About these data: all values are estimated by a machine-learned model of the named method and are neither calculated nor measured. Some random noise has been added.

For the association energy for neutral defects (energy released on pairing) of a pair made of Cl on a lattice site and interstitial Ta in diamond cubic Si, ML-predicted HSE06 yields about 2.10 eV.
Next is a Pt$_\text{i}$-Li$_\text{Ge}$ pair in zinc-blende SiGe (modeled as an ordered alloy), where ML-predicted HSE06 puts the binding energy E$_b$ (positive means attraction) for neutral pair from neutral constituents at about 4.3 eV.
For reference, the ML-predicted HSE06 binding energy E<sub>b</sub> (neutral defects, energy released on pairing) for the S<sub>As</sub>-Ti<sub>Ga</sub> associate in CuAu-I ordered In<sub>0.5</sub>Ga<sub>0.5</sub>As (ordered alloy phase) is 0.6 eV.
The segregation energy (negative when the best interface site is more stable than a site inside the semiconductor) for the Pd_i defect at the Si(001) face beneath a layer of Al2Ti2O7 (remark: an idealized interface; a learned potential made the glass), according to ML-predicted r2SCAN, is -0.46 eV.
We report the ML-predicted r2SCAN+rVV10 relaxed interfacial work of separation for Al(111) deposited over zirconium at 0.43 monolayer coverage on β-silicon nitride-type Si3N4(10-10) (remark: this method failed its lab check) as 3.5 J/m2.
If you need the interstitial trapping energy for the defect in silicon-I made by adding one titanium atom in an interstitial position to the dopant-decorated vacancy InV (remark: all defects neutral), ML-predicted HSE06 gives 2.1 eV.
Within the ML-predicted HSE06 approximation, the incremental binding energy (separate cluster and interstitial minus the combined complex, all neutral) for the complex formed when one chlorine atom in an interstitial position joins the Sb4V complex in diamond-cubic Ge (No. 227) takes the value 0.77 eV.
Question: For the complex formed when chromium at an interstitial site joins the vacancy-dopant cluster Te2V in diamond cubic Si, what is the trap binding energy (last interstitial only, all species neutral, positive if trapped) in ML-predicted HSE06? Answer: about 1.1 eV.
The value we adopt for the ML-predicted HSE06 interstitial binding energy (relative to the existing neutral cluster and a distant neutral interstitial, positive if bound) of the Zn4V cluster in diamond cubic Si (Fd-3m) with interstitial niobium attached is 2.2 eV.
Question: For S on N's site next to interstitial Li in wurtzite GaN (P63mc), what is the binding energy (positive if they attract) (between neutral defects) in ML-predicted HSE06? Answer: 0.8 eV.
Here the interface segregation energy (lowest-energy interface site minus semiconductor bulk site) for the Ni2B/Ge(001) interface with one bismuth atom in place of a host Ge atom (remark: an idealized interface) is given by ML-predicted r2SCAN as about -1.6 eV.
At the ML-predicted HSE06 level, the binding energy (positive if they attract) (between neutral defects) for the complex formed by substitutional Al and the Ta interstitial (Al(Ge)–Ta(i)) in α-germanium is 1.13 eV.
Our ML-predicted HSE06 estimate of the Eb (energy released on pairing) for neutral pair from neutral constituents for the Nb-La pair (Nb_{i}–La_{Ge}) in diamond-cubic Ge (Fd-3m) is about 2.13 eV.
Within ML-predicted r2SCAN, the best-site segregation energy for the Al0.6Nd0.4O1.5/Si(001) interface with the arsenic-on-Si substitution (remark: an idealized interface; a learned potential made the glass) comes to about -0.7 eV.
Going by ML-predicted HSE06, the Eb (neutral defects, positive if bound) for O in an interstitial position complexed with Sr replacing Ga in cubic GaAs should be about 1.54 eV.
For an overlayer of Cd(0001) on TiO2-terminated BaTiO3(001) with 1.1e15 sulfur atoms per square centimetre at the buried interface (remark: not checked against measurements), the relaxed interfacial work of separation at the ML-predicted r2SCAN level of theory is 0.02 J/m2.
